Approximate values: calculated results with some random noise added.

The approximate DFT-HSE06 pairing energy (positive means attraction) for E_F at the CBM for a complex of Bi on a lattice site and Al on a lattice site (Bi_{Si}–Al_{Si}) in Si is 0.6 eV.
The pairing energy (positive means attraction) for Ca_{La}¹⁻ + V_{O}⁰ ⇌ (Ca_{La}–V_{O})¹⁻ that approximate DFT-HSE06 assigns to a complex of an O monovacancy and Ca on the La site (V_{O}–Ca_{La}) in rhombohedral perovskite LaAlO3 is about -0.44 eV.
Property: pairing energy (positive means attraction) for Na_{Zn}¹⁻ + H_{i}¹⁻ ⇌ (Na_{Zn}–H_{i})²⁻; system: a complex of a H interstitial defect and Na on the Zn site (H_{i}–Na_{Zn}) in sphalerite (ZnS); approximate DFT-r2SCAN value: -0.69 eV.
In the approximate DFT-HSE06 description of a complex of a F interstitial defect and Ti on the Zr site (F_{i}–Ti_{Zr}) in monoclinic ZrO2 (P2_1/c, no. 14) (remark: Ti_Zr–F_i can rearrange into a lower defect; F_i can rearrange into a lower defect), the pairing energy (positive means attraction) for E_F at midgap is 0.4 eV.
In this work, the pairing energy (positive means attraction) for Ca_{Y}¹⁻ + N_{O}³⁺ ⇌ (Ca_{Y}–N_{O})²⁺ for a complex of N on the O site and Ca on the Y site (N_{O}–Ca_{Y}) in C-type Y2O3 at the approximate PBE0 level is about 2.01 eV.
The approximate DFT-r2SCAN number for the pairing energy (positive means attraction) for Al_{Y}⁰ + Zr_{Y}¹⁺ ⇌ (Al_{Y}–Zr_{Y})¹⁺ of Al on Y's site next to Zr on Y's site in cubic Y2O3 (Ia-3) is 0.3 eV.
Our approximate DFT-HSE06 estimate of the pairing energy (positive means attraction) for E_F at the CBM for a complex of a Li interstitial defect and a Ga-on-As antisite (Li_{i}–Ga_{As}) in GaAs is about 0.9 eV.
Approximate DFT-HSE06 pairing energy (positive means attraction) for E_F at midgap for a complex of Ti on the Si site and B on the Si site (Ti_{Si}–B_{Si}) in beta-Si3N4: about 0.42 eV.
The entry for a complex of O on a lattice site and Al on a lattice site (O_{C}–Al_{C}) in diamond (C) records the approximate DFT-HSE06 pairing energy (positive means attraction) for Al_{C}⁰ + O_{C}¹⁺ ⇌ (Al_{C}–O_{C})¹⁺ as about 4.63 eV.
For a complex of Mg on the B site and Mg on the B site (Mg_{B}–Mg_{B}) in hexagonal BN (remark: Mg_B–Mg_B(+2) can rearrange into a lower defect; the host may rearrange around Mg_B–Mg_B(+2); Mg_B–Mg_B can rearrange into a lower defect), approximate DFT-HSE06 gives the pairing energy (positive means attraction) for Mg_{B}¹⁺ + Mg_{B}¹⁺ ⇌ (Mg_{B}–Mg_{B})²⁺ as 1.49 eV.
In this work, the pairing energy (positive means attraction) for Sb_{Ge}¹⁺ + V_{Ge}⁴⁻ ⇌ (Sb_{Ge}–V_{Ge})³⁻ for the Sb–vacancy pair (E center) (V_{Ge}–Sb_{Ge}) in Ge at the approximate DFT-HSE06 level is about 1.50 eV.
This section concerns a complex of an O monovacancy and Ga on the Ge site (V_{O}–Ga_{Ge}) in rutile GeO2 (P4_2/mnm, no. 136), whose pairing energy (positive means attraction) for E_F at midgap in approximate DFT-HSE06 is about 1.1 eV.
With exchange and correlation described by approximate DFT-r2SCAN, the pairing energy (positive means attraction) for Ga_{Si}¹⁻ + Ga_{Si}⁰ ⇌ (Ga_{Si}–Ga_{Si})¹⁻ for a complex of Ga on the Si site and Ga on the Si site (Ga_{Si}–Ga_{Si}) in alpha-quartz SiO2 is about 0.9 eV.
